# Properties predicted by machine learning for real and hypothetical materials (not first-principles results)

[ML-r²SCAN+rVV10] Ca3Te4PtBrCl (I4/mmm, No. 139): bulk modulus B0 = 42 GPa
[ML-DFT-r2SCAN] Sr5Al9Zn6Ir5 (Imma, No. 74): bulk modulus B0 = 84 GPa
[ML-DFT-r2SCAN] Ag2TaV2Se6 (C2/m, No. 12): bulk modulus B0 = 46 GPa
[ML-DFT-PBEsol] Zr2V3W (R-3m, No. 166): bulk modulus B0 = 166 GPa
[ML-r²SCAN+rVV10] Ca3AlSb2P (C2221, No. 20): bulk modulus B0 = 47 GPa
[ML-r²SCAN+rVV10] C6H4N6O8Ca3 (C2/c): bulk modulus B0 = 58 GPa
[ML-DFT-r2SCAN] Cu3SnPd2Pt3 (Pmm2, No. 25): bulk modulus B0 = 192 GPa
[ML-DFT-PBEsol] La2NiSn6 (Amm2, No. 38): bulk modulus B0 = 67 GPa
[ML-DFT-r2SCAN] Th5NSb3 (P63/mcm, No. 193): bulk modulus B0 = 97 GPa
[ML-r²SCAN+rVV10] RaThAs2 (R-3m, No. 166): bulk modulus B0 = 60 GPa
[ML-r²SCAN+U] Na3Yb2CrO6 (C2/m, No. 12): bulk modulus B0 = 106 GPa
[ML-DFT-r2SCAN] Sr5TiZn5Rh (Pm-3m, No. 221): bulk modulus B0 = 38 GPa